Machine-learning estimates, not calculations

compound & space group & system & method & remark & result \\
\hline
diamond cubic Si & - & Au on the Si sublattice and a single Co interstitial on neighbouring sites & surrogate HSE06 & - & neutral binding energy 1.45 eV \\
monoclinic HfO2 & - & one Be atom in place of a host Hf atom and substitutional Li on the Hf site on neighbouring sites & estimated HSE06 & shallow levels aren't counted & (-1/-2) level measured from the valence band maximum 1.76 eV \\
Hf0.5Zr0.5O2 in hafnia's polar orthorhombic form, with Hf and Zr in alternate (001) planes & - & C_Zr-Si_Hf complex & ML-predicted HSE06 & shallow levels aren't counted & transition level above valence band (-5/-6) 5.47 eV \\
SiC & F-43m & S on C moving with a neighbouring V_C in charge state +2, 3C & estimated HSE06 & - & migration enthalpy 5.03 eV \\
α-Al2O3 & R-3c & Fe on Al's site next to Mg on Al's site & ML-predicted HSE06 & - & binding energy at E_F = the valence band's top 0.15 eV \\
monoclinic ZrO2 & - & one Fe atom in place of a host Zr atom immediately neighbouring Mn substituting for Zr & ML-predicted HSE06 & shallow levels aren't counted & distance of the -2/-3 level below the conduction band 2.17 eV \\
zinc-blende GaP & - & Mn substituting for Ga next to Sn at a Ga site & ML-HSE06 & - & pair binding energy at total charge +1 0.11 eV \\
wurtzite GaN & - & P_N-Co_i pair & ML-HSE06 & - & binding energy (positive if they attract) (P_N(+1) + Co_i(+2) → P_N–Co_i(+3)) 0.46 eV \\
α-quartz SiO2 & P3221 & extra, interstitial O atom beside F in place of one O atom & estimated HSE06 & shallow levels aren't counted & transition level above valence band (+1/0) 1.49 eV \\
HfSiO4 & I41/amd & Nb_Hf-Si_Hf complex & ML-predicted HSE06 & shallow levels aren't counted & position of the +2/+1 level above the VBM 0.29 eV \\